Learned estimates of DFT results for possibly hypothetical materials (not simulated directly):

ML-r²SCAN run on Mg5Se4Ga (Immm), at 300 K finished: κ_lat (c axis) = 3.38 W/(m K)